La2AuScS6 (P21/c) by ML-DFT-r2SCAN → pressure coefficient of the band gap dE_g/dP 4 meV/GPa
BaZn2O3 (Immm) by ML-DFT-r2SCAN → pressure coefficient of the band gap dE_g/dP 26 meV/GPa
In7Sn9SbSeS20 (P-3) by ML-r2SCAN+rVV10 → pressure coefficient of the band gap dE_g/dP -57 meV/GPa
TlDyP2Se6 (P21) by ML-r2SCAN+rVV10 (remark: 4f levels left out) → pressure coefficient of the band gap dE_g/dP -108 meV/GPa
AgLu5Se4S4 (P-42m) by ML-DFT-r2SCAN → pressure coefficient of the band gap dE_g/dP -45 meV/GPa
Ru4SeS7 (R-3) by ML-DFT-r2SCAN → pressure coefficient of the band gap dE_g/dP -2 meV/GPa
RaCoRuO6 (P312) by ML-r2SCAN+U → pressure coefficient of the band gap dE_g/dP -3 meV/GPa
Ag2CdSiTeS3 (Cm) by ML-r2SCAN+rVV10 → pressure coefficient of the band gap dE_g/dP 46 meV/GPa
SrAgBiS3 (P21/m) by ML-r2SCAN+rVV10 → pressure coefficient of the band gap dE_g/dP 56 meV/GPa
Li2TiGeO5 (P4/nmm) by ML-DFT-r2SCAN → pressure coefficient of the band gap dE_g/dP 16 meV/GPa
BaCaCoF6 (P-31c) by ML-r2SCAN+U → pressure coefficient of the band gap dE_g/dP -12 meV/GPa
HgCoSe2 (I-42d) by ML-DFT-r2SCAN → pressure coefficient of the band gap dE_g/dP 33 meV/GPa
Ba2Hg3Sb4Te11 (Fm-3) by ML-r2SCAN+rVV10 → pressure coefficient of the band gap dE_g/dP -36 meV/GPa
LiCd2GaS4 (Pmn21) by ML-DFT-r2SCAN → pressure coefficient of the band gap dE_g/dP 56 meV/GPa
Mg2TaMoO6 (R3) by ML-r2SCAN+U → pressure coefficient of the band gap dE_g/dP -7 meV/GPa
Al4Tl3InSn8S20 (Cmc21) by ML-r2SCAN+rVV10 → pressure coefficient of the band gap dE_g/dP -93 meV/GPa
AgCrHfS4 (P2/m) by ML-DFT-r2SCAN → pressure coefficient of the band gap dE_g/dP -43 meV/GPa
Ag3Mg2(PO4)3 (C2/c) by ML-DFT-r2SCAN → pressure coefficient of the band gap dE_g/dP 6 meV/GPa
K3CrV2S8 (P-3m1) by ML-DFT-r2SCAN → pressure coefficient of the band gap dE_g/dP -31 meV/GPa
MgCaS2 (P3m1) by ML-DFT-r2SCAN → pressure coefficient of the band gap dE_g/dP -24 meV/GPa
SrMg5Bi4 (P-3m1) by ML-r2SCAN+rVV10 → pressure coefficient of the band gap dE_g/dP 24 meV/GPa
C4H4KN3O5 (P21/c) by ML-r2SCAN+U → pressure coefficient of the band gap dE_g/dP -26 meV/GPa
Ge10H6CuN6O8 (P-1) by ML-r2SCAN+rVV10 → pressure coefficient of the band gap dE_g/dP 0 meV/GPa
KBi3Te5 (C2/m) by ML-r2SCAN+rVV10 → pressure coefficient of the band gap dE_g/dP -23 meV/GPa